Machine-learning estimates, not calculations

Task: estimate the ML-estimated HSE result for an interstitial Mn atom next to substitutional Cl (Mn_i–Cl_Si) in c-Si (remark: shallow levels aren't counted).
Answer: trap depth E_c − E_t (+1/0) 0.38 eV